A fitted model's guesses for real and hypothetical materials.

compound & symmetry & theory & η$_{max}$ of an ideal 0.5 μm thick solar cell (direct transitions only) [%] \\
\hline
Be$_{6}$Sr$_{2}$BaAs$_{6}$ & No. 162 & ML-r2SCAN shifted to the HSE06 gap & 13 \\
Tl$_{2}$GeTeO$_{6}$ & No. 146 & ML-r2SCAN+rVV10 shifted to the HSE06 gap & 1 \\
CuAl3PN5 & I-42m & ML-r2SCAN+rVV10 shifted to the HSE06 gap & 0 \\
Rb$_{2}$F$_{3}$ & No. 36 & ML-r2SCAN shifted to the HSE06 gap & 2 \\